# Output of a DFT surrogate for real and hypothetical materials (not first-principles results)

formula  space group  case  theory  remark  result
orthorhombic Ca5Y2O8 (calcium yttrium oxide)  Cmcm, #63  -  ML-r2SCAN+rVV10  -  shear modulus 70 GPa
tetragonal intermetallic VIr3  I4/mmm, #139  interstitial Ir diffusion, path: the easiest  ML-r2SCAN on a learned potential's paths  -  migration barrier 0.9 eV
orthorhombic MoSbO4  Pna21, #33  -  ML-hybrid DFT (HSE06)  -  formation energy -1.6 eV/atom
Sr2VCu2SiPt  P21/m  -  ML-DFT (r2SCAN)  -  estimated band gap 0.0 eV
RhGa/Si(110) interface  -  -  ML-DFT (r2SCAN)  -  interface energy 0.2 J/m²
Mg0.75Zn0.25Se/InP heterojunction, pseudomorphic on InP(001)  -  -  ML-HSE06+SOC  this method failed a lab check  hole barrier from the first layer into the second -1.1 eV
SrTiSi2O7  Cmcm  -  ML-DFT (r2SCAN)  -  hole mass 2.8 m_e
triclinic NaNdPdO3 (sodium neodymium palladium oxide)  P-1, #2  -  ML-DFT (r2SCAN)  -  electronic permittivity 5.2